Properties predicted by machine learning for real and hypothetical materials (not simulated directly):

Calculations on Mo2SrBaO8 [P-43m, No. 215] with ML-HSE06 with spin-orbit coupling where it matters, over all directions yield a CBM effective mass of 1.89 m_e.

Calculations on Ca2TcF8 [C2/m] with ML-r2SCAN+U yield a CBM effective mass of 21.5 m_e.

With ML-r2SCAN+rVV10, we obtain for ThCuLiS3 [Cmcm, No. 63] a CBM effective mass of 0.97 m_e.

Calculations on K3ScSe3 [C2/m] with ML-r2SCAN+rVV10 yield a CBM effective mass of 2.64 m_e.

Calculations on MgLiCsH4 [P-1, No. 2] with ML-r2SCAN yield a CBM effective mass of 0.69 m_e.

Calculations on MnRbI3 [I-4, No. 82] with ML-r2SCAN+U+rVV10 yield a CBM effective mass of 3.4 m_e.

Calculations on ZrPt2O6 [P42/mnm, No. 136] with ML-r2SCAN yield a CBM effective mass of 0.74 m_e.

With ML-r2SCAN, we obtain for (NH4)3Ga2(AsO4)3 [C2/c] a CBM effective mass of 0.50 m_e.

Calculations on BaP4PbO12 [R3, No. 146] with ML-r2SCAN yield a CBM effective mass of 2.00 m_e.

Calculations on Ca10P5Br4Cl [R-3m, No. 166] with ML-r2SCAN yield a CBM effective mass of 0.52 m_e.

Calculations on NiK4Br6 [R-3c, No. 167] with ML-r2SCAN+rVV10 yield a CBM effective mass of 14.1 m_e.

Calculations on Ar2UTe4Se4 [P1, No. 1] with ML-r2SCAN+rVV10 yield a CBM effective mass of 6.4 m_e.